Estimates, from a fitted model

LaSb3 features an ML-estimated characteristic Debye temperature of 214 K.